## YMg3Zn (space group P21/m)
ML-r2SCAN results
plasma frequency: 3.59 eV

## cubic gallium monosulfide (GaS) (space group Fm-3m, #225)
ML-r²SCAN+rVV10, from the Fermi surface results
mean plasma frequency: 7.32 eV

## orthorhombic Al7Ag5Y (space group Imm2, #44)
ML-r2SCAN results
plasma frequency: 4.42 eV

## tetragonal ZnPt12V3 (space group P4/mmm, #123)
ML-r2SCAN results
plasma frequency: 3.43 eV

## tetragonal Co2Ni6CN (space group P4/mmm, #123)
ML-r2SCAN results
plasma frequency: 2.75 eV

## orthorhombic Fe2YB6 (space group Immm, #71)
ML-r2SCAN results
plasma frequency: 2.06 eV

## trigonal Ni16La2Ca3Ge4P9 (space group P31m, #157)
ML-r2SCAN results
plasma frequency: 2.96 eV

## tetragonal GaIn2ZnBa (space group I-4m2, #119)
ML-r2SCAN results
plasma frequency: 4.54 eV

## hexagonal Ga9Zn4Pu8Li3 (space group P63/mmc, #194)
ML-r2SCAN results
plasma frequency: 1.37 eV

## monoclinic VPt8Pd2 (space group C2/m, #12)
ML-r2SCAN results
plasma frequency: 3.45 eV

## monoclinic Al8Fe7 (space group Pm, #6)
ML-r2SCAN results
plasma frequency: 2.52 eV

## orthorhombic ordered Hf0.5Zr0.5TiB3 (space group Cmcm, #63)
ML-r2SCAN results
plasma frequency: 4.00 eV

## orthorhombic Mg2Si5 (space group Pmmn, #59)
ML-r²SCAN, from the Fermi surface results
mean plasma frequency: 4.36 eV

## monoclinic PbRu6Ga5Zr9Hf6 (space group C2/m, #12)
ML-r2SCAN results
plasma frequency: 2.17 eV

## monoclinic PtRh2Nb2 (space group C2/m, #12)
ML-r2SCAN results
plasma frequency: 4.24 eV

## orthorhombic Zn2Ni4Sr3P6 (space group Immm, #71)
ML-r2SCAN results
plasma frequency: 3.49 eV

## cubic CoIrHf2 (space group Fm-3m, #225)
ML-r2SCAN results
plasma frequency: 4.15 eV

## tetragonal Zn3Cu5 (space group P4/mmm, #123)
ML-r2SCAN results
plasma frequency: 9.01 eV

## cubic AgMgLaCa (space group F-43m, #216)
ML-r2SCAN results
plasma frequency: 3.23 eV

## orthorhombic In4Pd5Ge2 (space group Fmm2, #42)
ML-r2SCAN results
plasma frequency: 4.30 eV

## monoclinic SnFeCuLiS4 (space group Pm, #6)
ML-r²SCAN+rVV10 results
plasma frequency: 0.65 eV

## monoclinic AlTa2Ge6 (space group C2/c, #15)
ML-r2SCAN results
plasma frequency: 2.91 eV

## orthorhombic Au3Co3Hf2 (space group Pmmm, #47)
ML-r2SCAN results
plasma frequency: 2.61 eV

## Sc8BSe3Te4 (space group R-3m)
ML-r2SCAN results
plasma frequency: 2.58 eV

## La9Zr3Cu12Au4 (space group Imm2)
ML-r2SCAN results
plasma frequency: 2.39 eV

## monoclinic VTaSe4 (space group C2/m, #12)
ML-r²SCAN+rVV10 results
plasma frequency: 1.42 eV

## trigonal Pt15Cu3Co3FeTi12 (space group P3, #143)
ML-r2SCAN results
plasma frequency: 2.14 eV

## tetragonal Zn4Rh3Ni (space group P4/mmm, #123)
ML-r2SCAN results
plasma frequency: 5.72 eV

## La3Y3Mg4Ag2 (space group P4/mmm)
ML-r2SCAN results
plasma frequency: 2.77 eV

## BaPd4GaSn2 (space group Pnnn)
ML-r2SCAN results
plasma frequency: 4.23 eV

## trigonal Ir2HgSnZn2Al3Hf2 (space group P3m1, #156)
ML-r2SCAN results
plasma energy in r2SCAN: 3.54 eV

## orthorhombic Nb2ZrSi (space group Cmcm, #63)
ML-r2SCAN results
plasma frequency: 3.58 eV